Crystal, Space group, Case, Theory, Remark, Formation energy at the VBM for charge state 0 [eV]
ZnMgTe2, I-42d, "Zn on Te's site, in the growth that favours it most", ML-r2SCAN with HSE06 band edges, further charges may be stable, 2.88
Tm₆UO₁₂, #148, "O interstitial (Oᵢ), in the growth limit that most favours this defect", ML-r2SCAN with HSE06 band edges, further charges may be stable, 2.29
Ba₈Mg₇HgSe₁₆, #62, "Ba on the Mg site (Ba_Mg), in the growth limit that most favours this defect", ML-r2SCAN+rVV10 with HSE06 band edges, further charges may be stable, 1.32
Ca₄TiN₄, #2, "S dopant on a N site (S_N), in the growth limit that most favours this defect", ML-r2SCAN with HSE06 band edges, further charges may be stable, 1.93
α-LaB₃O₆, -, "Cl dopant on an O site (Cl_O), in the growth limit that most favours this defect", ML-r2SCAN with HSE06 band edges, further charges may be stable, 3.74
Sc₂S₃, #12, "Hf dopant on a Sc site (Hf_Sc), in the growth limit that most favours this defect", ML-r2SCAN with HSE06 band edges, further charges may be stable, 0.02
ZrS₂, #166, "N dopant on a S site (N_S), in the growth limit that most favours this defect", ML-r2SCAN+rVV10 with HSE06 band edges, further charges may be stable, 2.06
MgCd₇SiSe₁₀, #20, "Cd-site vacancy (V_Cd), in the growth limit that most favours this defect", ML-r2SCAN with HSE06 band edges, further charges may be stable, 2.09
Ag₂SrSnSe₂S₂, #42, "Sn-site vacancy (V_Sn), in the growth limit that most favours this defect", ML-r2SCAN+rVV10 with HSE06 band edges, further charges may be stable, 2.13
BaMgTe₂, #62, "N dopant on a Te site (N_Te), in the growth limit that most favours this defect", ML-r2SCAN+rVV10 with HSE06 band edges, further charges may be stable, 2.82
Y₃ONSe₂, #12, "Se on the N site (Se_N), in the growth limit that most favours this defect", ML-r2SCAN with HSE06 band edges, further charges may be stable, 2.15
AgIn₂PSe₂, #119, "F dopant on a Se site (F_Se), in the growth limit that most favours this defect", ML-r2SCAN+rVV10 with HSE06 band edges, further charges may be stable, 1.62
Er3CuCeS7, "P63, no. 173", "erbium-on-copper antisite defect, in the growth regime where the defect forms most readily", ML-r2SCAN with HSE06 band edges, further charges may be stable, 2.74
ZnInGaO4, R3m, "N on O's site, in the growth that favours it most", ML-r2SCAN with HSE06 band edges, further charges may be stable, 2.08
CdRh2Se4, Fd-3m, "Ho on Cd's site, in the growth that favours it most", ML-r2SCAN with HSE06 band edges, further charges may be stable, 1.98
BiSe₂, #12, "O dopant on a Se site (O_Se), in the growth limit that most favours this defect", ML-r2SCAN+rVV10 with HSE06 band edges, further charges may be stable, 0.87